At the ML-r²SCAN+rVV10 on a learned potential's paths level, interstitial selenium (Se$_\text{i}$) diffusion in PbAsSe$_{3}$ (#160) (path: the easiest) shows a barrier height for migration of 0.4 eV. According to ML-HSE06 on a learned potential's paths, oxygen vacancy migration in Nd$_{2}$O$_{2}$CN$_{2}$ (#164) (ion charge: -2, path: the easiest) has a barrier height for migration of 0.6 eV. At the ML-HSE06 on a learned potential's paths level, hafnium vacancy migration in ordered Hf$_{0.6}$Zr$_{0.4}$MnO$_{3}$ (#12) (ion charge: 2, path: the easiest) shows a barrier height for migration of 2.4 eV. At the ML-r²SCAN on a learned potential's paths level, oxygen vacancy migration in WV$_{8}$Sn$_{2}$MnO$_{28}$ (#2) (ion charge: 1, path: the easiest) shows a barrier height for migration of 0.9 eV. According to ML-r²SCAN on a learned potential's paths, scandium vacancy migration in AlGa$_{2}$Sc$_{6}$ (#225) (path: the easiest) has a barrier height for migration of 0.7 eV. According to ML-r²SCAN on a learned potential's paths, interstitial aluminum (Al$_\text{i}$) diffusion in ordered AlSb$_{0.125}$As$_{0.875}$ (#216) (ion charge: 3, path: the easiest) has a barrier height for migration of 1.1 eV. At the ML-HSE06 on a learned potential's paths level, Pr migration by the vacancy mechanism in Pr2Te4O11 (C2/c) (charge: 3, path: the easiest) shows a barrier height for migration of 2.0 eV. At the ML-HSE06 on a learned potential's paths level, interstitial copper (Cu$_\text{i}$) diffusion in Cu$_{2}$KS$_{3}$ (#14) (ion charge: 2, path: the easiest) shows a barrier height for migration of 0.4 eV. According to ML-r²SCAN on a learned potential's paths, interstitial silver (Ag$_\text{i}$) diffusion in wurtzite-stannite ZnAg$_{2}$SiS$_{4}$ (ion charge: 1, path: the easiest) has a barrier height for migration of 0.1 eV. According to ML-r²SCAN on a learned potential's paths, iron vacancy migration in Fe$_{4}$YAs$_{2}$ (#136) (path: the easiest) has a barrier height for migration of 0.9 eV. According to ML-HSE06 on a learned potential's paths, interstitial aluminum (Al$_\text{i}$) diffusion in ordered AlSb$_{0.25}$P$_{0.75}$ (#215) (ion charge: 3, path: the easiest) has a barrier height for migration of 1.0 eV. According to ML-r²SCAN on a learned potential's paths, oxygen vacancy migration in Ga$_{2}$Sr$_{3}$O$_{6}$ (#139) (ion charge: -2, path: the easiest) has a barrier height for migration of 0.6 eV. According to ML-r²SCAN on a learned potential's paths, oxygen vacancy migration in TaYO$_{4}$ (#13) (ion charge: -2, path: the easiest) has a barrier height for migration of 1.0 eV. At the ML-HSE06 on a learned potential's paths level, oxygen vacancy migration in AlGaSr$_{2}$O$_{5}$ (#194) (ion charge: -2, path: the easiest) shows a barrier height for migration of 0.6 eV. According to ML-HSE06 on a learned potential's paths, interstitial copper (Cu$_\text{i}$) diffusion in Sn$_{2}$BeCdCu$_{4}$S$_{8}$ (#111) (ion charge: 1, path: the easiest) has a barrier height for migration of 0.2 eV. According to ML-HSE06 on a learned potential's paths, Te migration by the vacancy mechanism in BiScTe3 (R3c) (charge: -2, path: the easiest) has a barrier height for migration of 0.9 eV.